These calculated values have been blurred a little, so none is exact

The C_O-Sr_Hf complex in HfO2 [Pca21] was studied in approximate HSE06, where its binding energy (positive if they attract) (C_O(-2) + Sr_Hf(-2) → C_O–Sr_Hf(-4)) equals -1.94 eV.